# ML estimates for possibly hypothetical materials (not first-principles results)

delafossite-type PdCoO2(01−12)–In(101) interface by ML-r2SCAN+rVV10 (remark: this method failed a lab check) → work of separation 1.65 J/m^2
Co5Ge3 in C2/c, #15, V(Co) migration, path: the easiest by ML-r2SCAN on a learned potential's paths → E_mig 1.49 eV
Cd3PtSb3 in Pnma, #62, (1 1 1) slab by ML-r²SCAN → surface energy per unit area 0.47 J/m^2
Ba0.5Pb0.5Hf0.75Sn0.25O3/BaGe0.75Sn0.25O3 heterojunction, (001) orientation, at the in-plane lattice constant of KTaO3 by an ML model of a dielectric-dependent hybrid + SOC (remark: this method failed a lab check) → conduction-band offset (BaSn0.25Ge0.75O3 minus Ba0.5Pb0.5Hf0.75Sn0.25O3) -2.83 eV
Ba4Na5USe7O2 in P-1, #2, (0 0 1) slab by ML-r2SCAN+rVV10 → IP 3.46 eV
CrTe in R-3m, #166, Cr–Te antisite pair, charge: 0 by ML-r²SCAN → close anti-site pair energy 4.54 eV
Ir(001) on N-ended Ta2N(11−21) (ε-Fe2N structure) by ML-r2SCAN+rVV10 (remark: this method failed a lab check) → work of separation 3.97 J/m^2
amorphous Er2Hf2O7 on 4H-SiC by ML-r2SCAN with hybrid band edges (remark: a learned potential made the glass; this method failed a lab check; 4f levels left out) → conduction-edge offset (Er2Hf2O7 relative to 4H-SiC) 0.48 eV